# Output of a DFT surrogate (not calculations)

ML-r²SCAN run on PbMoO4 (I41/amd), (112) surface finished: surface energy = 0.25 J/m²
ML-HSE run on lithium magnesium ruthenium hydride LiMg2RuH7 (P63/mmc), Rh-for-Mg substitution (Rh(Mg)) (remark: further charges may be stable) finished: transition level above valence band (+1/0) = 1.92 eV
ML-r2SCAN+rVV10 run on BaCu2Se2 (101)/VP (10-10) (remark: this method failed a lab check) finished: work of separation = 1.22 J/m²
ML-HSE run on Lu3TaNb2O12 (C2/c), O vacancy (remark: further charges may be stable) finished: transition level above valence band (0/-1) = 4.50 eV
ML-r2SCAN+rVV10 run on francium lead oxide Fr4PbO4 (P21/c), (001) surface plane finished: surface energy = 0.34 J/m²
ML-r²SCAN run on ordered Al0.75In0.25ZnSbSe (C2), temperature: 300 finished: mean lattice thermal conductivity with one isotope of each element at 300 K by the Boltzmann equation in r2SCAN = 7.1 W/(m K)
ML-r2SCAN+U run on La2WTe6O18 (P3c1), (01-12) surface plane, from the bulk band edges finished: ionization energy = 6.57 eV
ML-HSE06 on a learned potential's paths run on Ba3CaGe4O12 (I4mm), O migration by the vacancy mechanism, charge: -2, path: the easiest finished: migration barrier = 0.62 eV
ML-HSE06 + spin-orbit coupling run on In0.3125Ga0.6875As0.375Sb0.625/GaSb heterostructure, pseudomorphic on GaSb(110) (remark: this method failed a lab check) finished: electron barrier from the first layer into the second = 0.50 eV
ML-r2SCAN+rVV10 run on molybdenum triselenide (P-1), (100) surface plane, from the bulk band edges finished: ionization energy = 5.10 eV
ML-r²SCAN run on Ta-Pt-Zn compound TaPt4Zn3 (P-31m) finished: plasma frequency = 4.80 eV
ML-r²SCAN run on yttrium zirconium titanium oxide Y2Zr2Ti6O19 (P21) finished: mean lattice thermal conductivity with one isotope of each element at 300 K by the Boltzmann equation in r2SCAN = 2.14 W/(m K)
ML-r²SCAN run on SrSi6N8 (Imm2) finished: mean lattice thermal conductivity with one isotope of each element at 300 K by the Boltzmann equation in r2SCAN = 15.0 W/(m K)
an ML model of a dielectric-dependent hybrid + spin-orbit coupling run on YScO3/PbTiO3 heterostructure, pseudomorphic on NdGaO3(001) (remark: this method failed a lab check) finished: electron barrier from the first layer into the second = -3.28 eV
ML-r²SCAN run on amorphous Zn0.64In0.28Al0.08O1.18 (remark: a learned potential made the glass) finished: static dielectric constant = 13.3
ML-r2SCAN with HSE06's shift run on amorphous lanthanum silicon oxynitride (Si/(La+Si) = 0.03, N/(N+O) = 0.43) (remark: a learned potential made the glass; this method failed a lab check) finished: predicted Tauc gap = 2.72 eV
ML-r²SCAN run on film of Cr3Ga on AlGaSb2 (110) finished: interface energy = 1.55 J/m²
ML-r2SCAN+rVV10 run on amorphous In0.75Zn0.25Ox (remark: a learned potential made the glass) finished: formation energy = -1.72 eV/atom
ML-HSE run on Hf3Ti6Hg3N4O4 (Pm) finished: predicted band gap = 0.00 eV
ML-r²SCAN run on gallium zirconium selenide GaZr4Se8 (R-3m) finished: shear modulus = 21.1 GPa
ML-r2SCAN+D3 run on amorphous Sb0.47Pd0.3S0.23 (remark: a learned potential made the glass) finished: formation energy = -0.54 eV/atom
ML-r2SCAN with HSE06 band edges run on Al3O3N (R-3m), C-for-N substitution (C(N)), at the chemical potential limit most favorable to the defect (remark: further charges may be stable) finished: formation energy with Fermi level in mid gap = 2.38 eV
ML-r2SCAN+rVV10 run on yttrium gallium oxide Y3GaO (Ama2) finished: bulk modulus = 78 GPa
ML-HSE run on amorphous Si0.64Sc0.25Ta0.11O1.93 (remark: a learned potential made the glass) finished: predicted gap with tail states = 5.42 eV
ML-r²SCAN run on ScCuCoGe2 (I-4m2), (001) surface finished: work function = 3.47 eV
ML-r2SCAN+rVV10 run on monolayer SnSe on Rh(110) finished: unrelaxed work of separation = 3.89 J/m²
ML-r2SCAN+rVV10 run on In3Al3SiS8 (P-1) finished: shear modulus = 13.7 GPa
ML-r²SCAN run on largely disordered Zn3Ca on Al2O3, with 2 O/nm² at the interface (remark: a learned potential made the glass) finished: unrelaxed work of separation = 2.52 J/m²
ML-RPBE run on BaAg2TeSe4 (I222), (011) surface finished: adsorption energy of O by RPBE = 1.42 eV
ML-r²SCAN run on calcium platinum gold antimonide CaPtAuSb2 (P21/m) finished: formation energy = -0.66 eV per atom
ML-r2SCAN with HSE06's shift run on amorphous Mg0.54Sb0.24Te0.22 (remark: a learned potential made the glass; this method failed a lab check) finished: predicted Tauc gap = 1.69 eV
ML-HSE run on barium molybdenum fluoride Ba2MoF7 (P1) finished: electronic permittivity = 2.41